Machine-learning estimates, not calculations

When the iron–vacancy pair moving on the carbon sublattice in silicon carbide in F-43m (3C, net charge 0) is calculated with ML-estimated r2SCAN, the migration barrier is 5.02 eV.
We ran ML-r2SCAN on interstitial bromine diffusion in YAG in Ia-3d (garnet, singly negative) and found that its migration barrier is 0.97 eV.